Predictions of a model fitted to DFT for materials that may not exist (not calculations)

We ran ML-r²SCAN+rVV10 with HSE06 band edges on the rhombohedral GeTe (11-20)/cubic ZnSe (110) heterojunction and found that its valence band offset E_v(GeTe) − E_v(ZnSe) is 1.26 eV.
When the tetragonal ZrO2 (100)/tetragonal BaTiO3 (100) heterojunction is calculated with ML-r²SCAN+rVV10 with HSE06 band edges, the valence band offset E_v(ZrO2) − E_v(BaTiO3) is -0.51 eV.
When the rhombohedral MgB9N (0001)/cubic ZnSe (110) heterojunction is calculated with ML-r²SCAN+rVV10 with HSE06 band edges, the valence band offset E_v(MgB9N) − E_v(ZnSe) is 0.66 eV.
We ran ML-r²SCAN+rVV10 with HSE06 band edges on the orthorhombic Si2N2O (110)/sulvanite-type Cu3VSe4 (110) heterojunction and found that its valence band offset E_v(Si2N2O) − E_v(Cu3VSe4) is -1.60 eV.